Surrogate-model predictions

monoclinic HfO2 (P21/c), nearest-neighbor pair of a Cu atom at an interstitial site and a Hf vacancy by ML-estimated HSE06 -> energy gain upon v_Hf(-4) + Cu_i(+1) → v_Hf–Cu_i(-3) 3.21 eV